Surrogate-model predictions

cubic Ca (100) on a tetragonal NbGa3 (001) substrate by ML-r²SCAN+rVV10 -> work of separation per unit area 2.15 J m⁻²
trigonal Co2AlSi2 (0001) on a TiO2 (110) (P4_2/mnm) substrate by ML-r²SCAN+rVV10 (remark: this method failed a lab check: work of separation) -> work of separation per unit area 1.03 J m⁻²
cubic LaSn3 (100) on a tetragonal Ti5Se4 (110) substrate by ML-r²SCAN+rVV10 -> work of separation per unit area 1.05 J m⁻²
cubic Ni (110) on a hexagonal MoS2 (0001) substrate by ML-r²SCAN+rVV10 (remark: this method failed a lab check: work of separation) -> work of separation per unit area 1.7 J m⁻²
La(001) on Al-ended AlB2(0001) (aluminium diboride structure) by ML-r²SCAN+rVV10 (remark: this method has passed no lab check, and failed one on pairs that react) -> interface separation energy 2.07 J m⁻²
trigonal Ti3O (10-10) on a trigonal SiO2 (10-10) substrate by ML-r²SCAN+rVV10 (remark: this method failed a lab check: work of separation) -> work of separation per unit area 3.88 J m⁻²
tetragonal W5Si3 (110) on a cubic Li2S (110) substrate by ML-r²SCAN+rVV10 (remark: this method failed a lab check: work of separation) -> work of separation per unit area 1.14 J m⁻²
W (110) (Im-3m) on an orthorhombic Rb2Se3 (010) substrate by ML-r²SCAN+rVV10 (remark: this method failed a lab check: work of separation) -> work of separation per unit area 2.04 J m⁻²
Ca (001)/B-terminated aluminium diboride-structured TiB2 (0001) interface by ML-r²SCAN+rVV10 (remark: this method has passed no lab check, and failed one on pairs that react) -> interface separation energy 3.4 J m⁻²
orthorhombic LaRh (111) on a cubic Ti3AlN (110) substrate by ML-r²SCAN+rVV10 -> work of separation per unit area 3.23 J m⁻²
Tl (0001)/ZrO2 (210) (polar orthorhombic hafnia type) interface by ML-r²SCAN+rVV10 (remark: this method failed a lab check: a work of adhesion's change between two substrates) -> interface separation energy 0.61 J m⁻²
tetragonal SrNb4O6 (001) on a cubic MgO (100) substrate by ML-r²SCAN+rVV10 (remark: this method failed a lab check: work of separation) -> work of separation per unit area 1.79 J m⁻²
tetragonal KInTe2 (110) on a cubic BAs (110) substrate by ML-r²SCAN+rVV10 -> work of separation per unit area 0.63 J m⁻²
tetragonal TiAlN2 (110) [rock salt (100)] on a cubic InP (100) substrate by ML-r²SCAN+rVV10 (remark: this method failed a lab check: work of separation) -> work of separation per unit area 1.21 J m⁻²
P6/mmm ThIr5(10-10) on I-42d ZnGeP2(100) by ML-r²SCAN+rVV10 (remark: this method failed a lab check: work of separation) -> work of separation per unit area 3.19 J m⁻²
cubic YAg (100) on a hexagonal WSe2 (0001) substrate by ML-r²SCAN+rVV10 (remark: this method failed a lab check: work of separation) -> work of separation per unit area 1.3 J m⁻²